Estimated by a model fitted to DFT

Q: What does ML-predicted r2SCAN+rVV10 give for Sr(111) on Si-terminated Mo5Si3(110) (remark: this method has passed no lab check, and failed one on pairs that react)?
A: The work of separation is 1.81 J/m².

Task: estimate the ML-predicted r2SCAN+rVV10 result for zinc-blende ZnTe(100) deposited on spinel ZnRh2O4(100).
Answer: work of separation 1.76 J/m²

Q: What does ML-predicted r2SCAN+rVV10 give for P4/nmm SmSF(001) on P-3m1 BaMg2As2(0001)?
A: The work of separation is 0.76 J/m².

Q: What does ML-predicted r2SCAN+rVV10 give for P-6m2 ZrTe(11-20) on P3121 Te(10-10) (remark: this method failed a lab check: work of separation)?
A: The work of separation is 0.97 J/m².

Q: What does ML-predicted r2SCAN+rVV10 give for AgMg(110) on Nb2O5(100) (B-type pentoxide structure) (remark: this method failed a lab check: a work of adhesion's change between two substrates)?
A: The work of separation is 1.35 J/m².

Q: What does ML-predicted r2SCAN+rVV10 give for FeB-type ZrGe(010) deposited on cubic GeTe(110) (remark: this method failed a lab check: work of separation)?
A: The work of separation is 1.62 J/m².

Task: estimate the ML-predicted r2SCAN+rVV10 result for rhombohedral Ti2O3(11-20) deposited on β′-TaRu(101).
Answer: work of separation 3.7 J/m²

Q: What does ML-predicted r2SCAN+rVV10 give for orthorhombic Mo2C(010) deposited on fcc Cu(100)?
A: The work of separation is 3.59 J/m².

Q: What does ML-predicted r2SCAN+rVV10 give for cubic Ir(110) deposited on fluorite-type NiSi2(110)?
A: The work of separation is 5 J/m².

Q: What does ML-predicted r2SCAN+rVV10 give for V(110) on MoN(10−10) (δ-MoN structure) (remark: this method has passed no lab check, and failed one on pairs that react)?
A: The work of separation is 5.14 J/m².

Q: What does ML-predicted r2SCAN+rVV10 give for tetragonal Ir3Si(001) deposited on L12 NbRh3(100)?
A: The work of separation is 7.16 J/m².

Task: estimate the ML-predicted r2SCAN+rVV10 result for hexagonal ScTe(10-10) deposited on hexagonal CaAgAs(10-10) (remark: this method failed a lab check: work of separation).
Answer: work of separation 1.24 J/m²

Q: What does ML-predicted r2SCAN+rVV10 give for cubic LaSn3(110) deposited on tetragonal TaO2(100)?
A: The work of separation is 1.07 J/m².

Q: What does ML-predicted r2SCAN+rVV10 give for hexagonal Cd(0001) deposited on tetragonal TiAl3(112)?
A: The work of separation is 1.74 J/m².

Q: What does ML-predicted r2SCAN+rVV10 give for Cmcm BaZnOS(010) on R-3m CuCrO2(1-102)?
A: The work of separation is 1.18 J/m².

Q: What does ML-predicted r2SCAN+rVV10 give for rhombohedral TlBiS2(01-12) deposited on cubic AlAs(100)?
A: The work of separation is 1.2 J/m².